Approximate values: calculated results with some random noise added.

As for a F interstitial defect complexed with a F-for-N substitution in wurtzite GaN (P6_3mc, no. 186) (remark: F_i can rearrange into a lower defect), the binding energy Eb (F_N^2+ + F_i^- → (F_N-F_i)^+, positive = bound) with approximate HSE comes out at about 2.9 eV.
The highest solute-jump saddle-point energy Esp obtained with approximate HSE for V_Sc-mediated Zn_Sc diffusion in bixbyite Sc2O3 (net charge -4) (remark: The guest and the vacancy have formal charges of one sign, so they may repel, and be kept together only by the definition) is about 0.9 eV.
With approximate r²SCAN, the upper-bound estimate of the (1 0 0) in-plane migration energy barrier for V_Hf-mediated Nb_Hf diffusion in monoclinic HfO2 (triply negative) is about 3.84 eV.
Based on approximate r2SCAN (VASP, unrelaxed, k points: 2), the change in electron barrier height (ΔΦB,n) for Ga for Ge in the film (site 1, with 5 Ti and 1 Ge as neighbours) at a contact of amorphous Ti0.50(Si,Ge)0.50 on Si0.5Ge0.5, sample 13 is estimated at 0.03 eV.
For the conduction-band offset (AlAs minus AlAs0.875P0.125) of the interface of AlP0.125As0.875 with AlAs, strained to AlAs (001), approximate HSE06 with spin–orbit coupling yields -0.1 eV.
Going by approximate HSE, the band offset shift (In0.5Al0.5As − InP) for Ga in place of Al or In at the interface of In0.5Al0.5As on InP(001) (1.43×10¹⁴ per cm²) should be 0.0 eV.
Modelling a tetragonal ZrO2(100)/GaP(100) junction with approximate r2SCAN+rVV10 with HSE06 band edges, one finds that the valence-band offset (ZrO2 minus GaP) is -3.4 eV.
We consider V_Al-mediated Sn_Al diffusion in wurtzite AlN (doubly negative), for which the approximate r²SCAN highest solute-jump saddle-point energy Esp is 1.58 eV.
Density functional theory with approximate HSE puts the E_seg (from bulk Ge) for interstitial Na at the Ge/Si0.25Ge0.75(001) interface (1.59×10¹⁴/cm²) (remark: the alloy is an ordered stand-in) at about 0.01 eV.
Q: What is the approximate HSE E_seg (from bulk Si) for interstitial Br at the Ge/Si(110) interface (1.59×10¹⁴/cm²) (remark: another sort of site lies lower)? A: about -0.2 eV.
At the approximate r²SCAN level, the band offset shift (In0.25Ga0.75As − GaAs) for N_As at the In0.25Ga0.75As/GaAs(001) interface (1.56×10¹⁴/cm²) is about 0.07 eV.
